Neural-network predictions for known or invented materials (not simulated directly):

[ML-r2SCAN] a-Si0.87Al0.13O0.32N1.08 (remark: a learned potential made the glass): static relative permittivity = 8
[ML-r2SCAN+rVV10] Pnma SrH2(100) on P2/c InTaO4(010) (remark: this method failed a lab check): interfacial work of separation = 1.5 J/m^2
[ML-r2SCAN] AcAmBa2Bi2O12Sr2 in P1, no. 1: CBM effective mass = 7 m_0
[ML-r2SCAN] Au2CaIn2Ru2Sn in I-4m2, no. 119: plasma energy = 3.8 eV
[ML-r2SCAN] wurtzite-stannite Ag2HgS4Sn (remark: without LO-TO splitting): highest optical phonon frequency at Γ = 345 cm-1
[ML-r2SCAN] Ca2RuSn2 intermetallic in C2/m, no. 12: formation enthalpy = -0.5 eV per atom
[ML-r2SCAN+U] La4Zn5Bi6O20 (lanthanum zinc bismuth oxide) in Cm, no. 8, (010) slab: specific surface energy = 0.9 J/m^2
[ML-r2SCAN+rVV10 with HSE06 band edges] monolayer MoTe2 on HfN(100) (remark: this method failed a lab check): electron injection barrier = 0.5 eV
[an ML model of a dielectric-dependent hybrid + SOC] CaSnO3/PbHfO3 interface (substrate: PbTi0.5Ge0.5O3(001)) (remark: this method failed a lab check): hole barrier from CaSnO3 into PbHfO3 = -1.6 eV
[ML-r2SCAN] largely disordered W3Hf/a-HfO2 interface (remark: a learned potential made the glass): work of adhesion W_ad for rigid separation = 3.7 J/m^2
[ML-r2SCAN] La2Zr5Sn2Bi3 intermetallic in Cmce, no. 64, (100) slab: specific surface energy = 0.8 J/m^2
[ML-r2SCAN+rVV10 with HSE06 band edges] Pb (001)/SnO2 (110): electron injection barrier = -0.5 eV